Neural-network predictions for possibly hypothetical materials (not calculations):

ScNi2Ge2Fe (space group I4/mmm); ML-r2SCAN meta-GGA; resistivity times mean free path along best axis: 16.6 ×10⁻¹⁶ Ω m²
Cu2ZnCoS4 (space group I-4); ML-r2SCAN meta-GGA; hole Frohlich coupling: 0.37